Machine-learning estimates, not calculations

{"compound": "germanium", "system": "0 state of vacancy-mediated Ta_Ge (V_Ge partner)", "method": "estimated r2SCAN", "migration energy [eV]": 1.68}
{"compound": "Al2O3", "space_group": "R-3c", "system": "S migration by the interstitial mechanism, corundum, charge 0", "method": "estimated r2SCAN", "hopping barrier for long-range diffusion [eV]": 1.5}
{"compound": "YF3", "system": "interstitial Br atoms in charge state -1, orthorhombic", "method": "surrogate HSE06", "migration energy [eV]": 0.82}